{"formula": "orthorhombic Hf-In-Pd-Au compound Hf₃In₃Pd₁₀Au₅", "sg": "Pmm2, orthorhombic", "xc": "ML-r²SCAN", "bulk modulus [GPa]": 164}
{"formula": "orthorhombic hafnium gallium nitride Hf₄GaN₂", "sg": "Cmcm, orthorhombic", "xc": "ML-r²SCAN", "bulk modulus [GPa]": 194}